Machine-learning estimates, not calculations

Fm-3m LaN(100) on Pca21 PtGeSe(010); estimated r²SCAN+rVV10; ideal work of separation (W_sep) 0.93 J m-2
L12 CuAu3 (111) on tetragonal W5Si3 (110); estimated r²SCAN+rVV10; ideal work of separation (W_sep) 3.31 J m-2
monoclinic CuAl (001) on tetragonal Mo2B (001); estimated r²SCAN+rVV10; ideal work of separation (W_sep) 4.26 J m-2
Li(110) on LaPO4(001) (monazite structure); estimated r²SCAN+rVV10 (remark: this method failed a lab check: a work of adhesion's change between two substrates); separation work 1.1 J m-2
cubic YPt3 (100) on tetragonal Hf2Si (101); estimated r²SCAN+rVV10; ideal work of separation (W_sep) 5.01 J m-2
I41md NbP(101) on Pa-3 CuS2(110); estimated r²SCAN+rVV10; ideal work of separation (W_sep) 3.16 J m-2
hexagonal Sc5Si3 (0001) on wurtz-stannite Cu2CdSiSe4 (010); estimated r²SCAN+rVV10 (remark: this method failed a lab check: work of separation); ideal work of separation (W_sep) 2.13 J m-2
Fm-3m YSb(100) on P63/mmc Ti2GaC(0001); estimated r²SCAN+rVV10; ideal work of separation (W_sep) 2.55 J m-2
hexagonal InGaO3 (0001) on orthorhombic CsS (011); estimated r²SCAN+rVV10; ideal work of separation (W_sep) 0.59 J m-2
Pm-3m NbIr3(111) on I4/mcm Pt3Ge(101); estimated r²SCAN+rVV10; ideal work of separation (W_sep) 4.65 J m-2
Fm-3m Al(100) on Cmcm ZrSi2(021); estimated r²SCAN+rVV10; ideal work of separation (W_sep) 1.99 J m-2
Ni (111) on Li3PO4 (010); estimated r²SCAN+rVV10 (remark: this method failed a lab check: a work of adhesion's change between two substrates); separation work 0.76 J m-2
1T'-MoTe2 (001) on hexagonal Nb3S4 (10-10); estimated r²SCAN+rVV10; ideal work of separation (W_sep) 1.08 J m-2
monoclinic Pt6Si5 (001) on fcc Ag (100); estimated r²SCAN+rVV10; ideal work of separation (W_sep) 2.35 J m-2
rock-salt LiF (100) on rhombohedral NiBr2 (0001); estimated r²SCAN+rVV10; ideal work of separation (W_sep) 0.24 J m-2
α-MoGe2 (101) on tetragonal CaO2 (001); estimated r²SCAN+rVV10 (remark: this method failed a lab check: work of separation); ideal work of separation (W_sep) 2.54 J m-2